These calculated values have been blurred a little, so none is exact.

Our approximate DFT-HSE06 estimate of the binding energy (positive if they attract) (La_Hf(0) + Y_Hf(0) → La_Hf–Y_Hf(0)) for Y substituting for Hf adjacent to La substituting for Hf (Y(Hf)–La(Hf)) in monoclinic ordered Hf0.5Zr0.5O2 (Pc, monoclinic, ordered alloy structure) is about 0.7 eV.
Checked the approximate DFT-r2SCAN segregation energy at the deepest site for the Hg impurity in Ru at T = 600 K and got -1.05 eV.
The valence offset (film less substrate) for tetragonal lead titanate (100) on top of rhombohedral yttrium oxyfluoride (0001), according to approximate r²SCAN+rVV10 with HSE06 band edges, is 1.48 eV.
As for cubic lead fluoride (111) on top of trigonal zirconium disulfide (0001), the valence offset (film less substrate) with approximate r²SCAN+rVV10 with HSE06 band edges comes out at -0.56 eV.
In approximate r²SCAN (VASP, relaxed), the segregation energy from the bulk associated with substitutional Sn on Si site 7 (7 Ti and 1 Si neighbors) in the film of the amorphous Ti0.50Si0.50/Si contact (sample 15) is -0.32 eV.
Checked the approximate DFT-HSE06 binding energy (positive if they attract) (Ga_Al(0) + Zr_Al(0) → Ga_Al–Zr_Al(0)) for Ga on Al's site next to Zr on Al's site in wurtzite AlN (P63mc) and got about 0.2 eV.
For a system consisting of GeBi2Te4 on PtSe2 (remark: this method failed a lab check: barrier for holes), the approximate r²SCAN+rVV10 with HSE06 band edges hole barrier from the lower sheet into the upper is -0.8 eV.
The approximate DFT-HSE06 functional places the metastable transition level below conduction band (-3/-4) for a H interstitial adjacent to an Al vacancy (H(i)–V(Al)) in corundum (aluminum oxide) (remark: the host may rearrange around v_Al–H_i(-4); v_Al–H_i(-4) may not be converged) at about 2.42 eV.
For trigonal lanthanum oxide (0001) on top of trigonal CaMg2Bi2(0001), approximate r²SCAN+rVV10 with HSE06 band edges gives the valence offset (film less substrate) as -4.64 eV.
The approximate DFT-HSE06 data give the transition level below conduction band (0/-2) for Ba substituting for Zr (Ba(Zr)) in monoclinic zirconium dioxide (remark: the host may rearrange around Ba_Zr(0)) as about 3.61 eV.
